Surrogate-model predictions for possibly hypothetical materials

Calculations on a neutral vacant Sb site in Pb2UO2(SbO4)2 (P-1) (Sb-rich) with ML-r²SCAN yield a formation energy of 8.25 eV.